Estimates from a network trained on simulations for materials that may not exist (not calculations)

crystal, space group, functional, result
tetragonal Ca2IrBe (102) surface, P4/mmm, ML-RPBE, RPBE-calculated hydrogen adsorption energy ΔE_H* -0.67 eV
tetragonal Zr2TiN3 (001) surface, I4/mmm, "ML-BEEF-vdW, on RPBE's structures", adsorption energy ΔE_ads of OH calculated with the BEEF-vdW functional -1.32 eV
cubic Ta6ZnPd2Au3 (221) surface, Pm-3m, an ML model of the study of adsorption in HSE06 (starting from r2SCAN's structures), O adsorption energy (HSE06) -2.53 eV
trigonal AgYTi2Te6 (0001) surface, P-31m, an ML model of the study of adsorption in HSE06+D4 (starting from r2SCAN's structures), HSE06+D4 adsorption energy of hydrogen 0.91 eV